Surrogate-model predictions.

We ran ML-HSE06 on N on S's site in AgScS2 [I-42d] (remark: further charges may be stable) and found that its (0/-) defect level above the top of the valence band is 0.60 eV.
When the N_{O} defect in perovskite TmLaO₃ is calculated with ML-HSE06 (remark: further charges may be stable; 4f levels left out), the (0/-) defect level above the top of the valence band is 2.21 eV.
When Bi on O's site in Bi4Nb3O12Cl3 [P1] is calculated with ML-r2SCAN with HSE06 band edges (remark: further charges may be stable), the (0/-) defect level above the top of the valence band is 2.78 eV.
We ran ML-DD-RSH-CAM on the Te_{Si} defect in YSiTe₃ [No. 148] (remark: further charges may be stable) and found that its (0/-) defect level above the top of the valence band is 1.39 eV.
We ran ML-r2SCAN with HSE06 band edges on S on Zn's site in Zn2TeS [Cm] (remark: further charges may be stable) and found that its (0/-) defect level above the top of the valence band is 1.04 eV.
When the Al_{Ge} defect in Li₂HgGeO₄ [No. 121] is calculated with ML-r2SCAN with HSE06 band edges (remark: further charges may be stable), the (0/-) defect level above the top of the valence band is 1.16 eV.
We ran ML-HSE06 on Te on In's site in CuInTe2 [I-42d] (remark: further charges may be stable) and found that its (0/-) defect level above the top of the valence band is 0.65 eV.
When the N_{Al} defect in C₅H₁₂AlN [No. 14] is calculated with ML-r2SCAN with HSE06 band edges (remark: further charges may be stable), the (0/-) defect level above the top of the valence band is 4.21 eV.
When the V_{Au} defect in AuInS₂ [No. 4] is calculated with ML-HSE06 (remark: further charges may be stable), the (0/-) defect level above the top of the valence band is 0.23 eV.
We ran ML-HSE06 on N on O's site in Mg2(BO3)F [Pnma] (remark: further charges may be stable) and found that its (0/-) defect level above the top of the valence band is 2.86 eV.
We ran ML-r2SCAN with HSE06 band edges on Al on Si's site in Be2SnSiAs4 [I-4] (remark: further charges may be stable) and found that its (0/-) defect level above the top of the valence band is 0.03 eV.
We ran ML-HSE06 on C on N's site in InGa3N4 [Cm] (remark: further charges may be stable) and found that its (0/-) defect level above the top of the valence band is 0.62 eV.
We ran ML-r2SCAN with HSE06 band edges on the Y_{Sc} defect in Ba₃Sr₃Sc₂AlBiO₁₂ [No. 167] (remark: further charges may be stable) and found that its (0/-) defect level above the top of the valence band is 3.51 eV.
When Li on Sr's site in Sr2GaGeN [P21/m] is calculated with ML-r2SCAN+rVV10 with HSE06 band edges (remark: further charges may be stable), the (0/-) defect level above the top of the valence band is 0.00 eV.
We ran ML-r2SCAN+rVV10 with HSE06 band edges on the Cd_{Te} defect in Ca₈Mg₄Cd₂₈Te₃₅Se₅ [No. 129] (remark: further charges may be stable) and found that its (0/-) defect level above the top of the valence band is 1.52 eV.
When the N_{O} defect in K₂SrP₄O₁₂ [No. 82] is calculated with ML-r2SCAN with HSE06 band edges (remark: further charges may be stable), the (0/-) defect level above the top of the valence band is 2.84 eV.
We ran ML-DD-RSH-CAM on the Sb_{Se} defect in hafnium triselenide [No. 11] (remark: further charges may be stable) and found that its (0/-) defect level above the top of the valence band is 0.75 eV.
We ran ML-HSE06 on the Oᵢ defect in Ac₂Pt₂O₇ [No. 227] (remark: further charges may be stable) and found that its (0/-) defect level above the top of the valence band is 1.37 eV.
We ran ML-r2SCAN+rVV10 with HSE06 band edges on the Biᵢ defect in CsRbAgBi [No. 11] (remark: further charges may be stable) and found that its (0/-) defect level above the top of the valence band is 0.87 eV.
We ran ML-r2SCAN with HSE06 band edges on the Ru_{Sr} defect in Sr₃B₂S₆ [No. 15] (remark: further charges may be stable) and found that its (0/-) defect level above the top of the valence band is 2.13 eV.
We ran ML-DD-RSH-CAM on the Cr_{Ga} defect in Ga₅As₃S₄ [No. 25] (remark: further charges may be stable) and found that its (0/-) defect level above the top of the valence band is 0.90 eV.
We ran ML-HSE06 on the Mg_{Ga} defect in chalcopyrite silver gallium ditelluride (remark: further charges may be stable) and found that its (0/-) defect level above the top of the valence band is 0.03 eV.
We ran ML-r2SCAN with HSE06 band edges on the Pr_{Mg} defect in dolomite-type MgSn(BO₃)₂ (remark: further charges may be stable; 4f levels left out) and found that its (0/-) defect level above the top of the valence band is 5.24 eV.
We ran ML-DD-RSH-CAM on the O_{Bi} defect in BiScTe₃ [No. 160] (remark: further charges may be stable) and found that its (0/-) defect level above the top of the valence band is 0.05 eV.
We ran ML-r2SCAN+rVV10 with HSE06 band edges on the V_{As} defect in BeZnCd₂Ge₄As₈ [No. 11] (remark: further charges may be stable) and found that its (0/-) defect level above the top of the valence band is 0.14 eV.
We ran ML-r2SCAN with HSE06 band edges on interstitial O in Ca2CO4 [I4/mmm] (remark: further charges may be stable) and found that its (0/-) defect level above the top of the valence band is 2.05 eV.
When interstitial H in CaCuAs [P63/mmc] is calculated with ML-HSE06 (remark: further charges may be stable), the (0/-) defect level above the top of the valence band is 0.00 eV.
We ran ML-DD-RSH-CAM on the Al_{Sn} defect in Zn₂SnS₄ [No. 82] (remark: further charges may be stable) and found that its (0/-) defect level above the top of the valence band is 0.72 eV.
We ran ML-r2SCAN with HSE06 band edges on the Oᵢ defect in Na₂VO₂(AsO₄) [No. 2] (remark: further charges may be stable) and found that its (0/-) defect level above the top of the valence band is 2.92 eV.
We ran ML-r2SCAN with HSE06 band edges on the S_{F} defect in aluminum trifluoride [No. 167] (remark: further charges may be stable) and found that its (0/-) defect level above the top of the valence band is 6.63 eV.
When the Se_{Cl} defect in Gd₄OsCl₄ [No. 15] is calculated with ML-r2SCAN+rVV10 with HSE06 band edges (remark: further charges may be stable), the (0/-) defect level above the top of the valence band is 0.34 eV.
We ran ML-DD-RSH-CAM on the Cr_{Nb} defect in K₃NbSe₄ [No. 62] (remark: further charges may be stable) and found that its (0/-) defect level above the top of the valence band is 1.41 eV.